ML estimates for possibly hypothetical materials (not calculations)

We ran ML-r2SCAN on Co2Ni9Mg (P4/mmm) and found that its worst-axis ρ0λ is 10.8 ×10⁻¹⁶ Ω m².

When Ba4Ca2Al8Ir3 (Amm2) is calculated with ML-r2SCAN, the worst-axis ρ0λ is 50 ×10⁻¹⁶ Ω m².

We ran ML-r2SCAN on Cr2Fe7Co3Ru3 (I4mm) and found that its worst-axis ρ0λ is 25.9 ×10⁻¹⁶ Ω m².

When Zn2Ge (Imm2) is calculated with ML-r2SCAN, the worst-axis ρ0λ is 26.6 ×10⁻¹⁶ Ω m².

We ran ML-r2SCAN on MgAg2Al10 (Fmmm) and found that its worst-axis ρ0λ is 11.3 ×10⁻¹⁶ Ω m².

We ran ML-r2SCAN on Rh3CuIn2 (P4/mmm) and found that its worst-axis ρ0λ is 17.6 ×10⁻¹⁶ Ω m².

We ran ML-r2SCAN on Zr4CuB2N (R-3m) and found that its worst-axis ρ0λ is 24.0 ×10⁻¹⁶ Ω m².

When RuPdZn11 (C2/m) is calculated with ML-r2SCAN, the worst-axis ρ0λ is 19.9 ×10⁻¹⁶ Ω m².